{"formula": "P63/mmc Zr(10-11) on Pm-3m Ca3PN(100), fit 4", "xc": "ML-r2SCAN+rVV10 with HSE06 band edges", "remark": "this method failed a lab check", "barrier height ΦBn [eV]": 0.69}
{"formula": "Ca3SnS", "sg": "R-3m", "xc": "ML-DFT-HSE06", "ΔEf [eV/atom]": -1.28}
{"formula": "YSc5Sb6", "sg": "C2/m", "xc": "ML-DFT-HSE06", "predicted band gap Eg [eV]": 0.00}
{"formula": "GeAsSe", "sg": "Pnna", "case": "substitutional bromine impurity at the selenium site (Br_Se)", "xc": "ML-r2SCAN+rVV10 with HSE06 band edges", "remark": "further charges may be stable", "(0/+) charge transition level above the VBM [eV]": 1.54}
{"formula": "amorphous Si82Y18 oxynitride with 40% N", "xc": "ML-r2SCAN+rVV10", "remark": "a learned potential made the glass", "E [GPa]": 130}
{"formula": "ScAl2V3O12", "sg": "P-1", "xc": "ML-DFT-HSE06", "rigidity modulus [GPa]": 60}
{"formula": "Pm-3m MgAg(110) on F-43m CdS(100)", "xc": "ML-r2SCAN+rVV10 with HSE06 band edges", "remark": "this method failed a lab check", "barrier height ΦBn [eV]": 0.25}
{"formula": "Dy4Al3ZnPt4", "sg": "Pnma", "xc": "ML-DFT-r2SCAN", "remark": "4f levels left out", "predicted band gap Eg [eV]": 0.00}